ML estimates:

When CaSe (Fm-3m) (temperature: 300) is calculated with ML-DFT (r2SCAN), the mean lattice thermal conductivity with one isotope of each element at 300 K by the Boltzmann equation in r2SCAN is 21 W/(m K).

When MgZn2Se3 (Cmc2_1, #36) is calculated with ML-r²SCAN+rVV10, the mean lattice thermal conductivity with one isotope of each element at 300 K by the Boltzmann equation in r2SCAN is 12 W/(m K).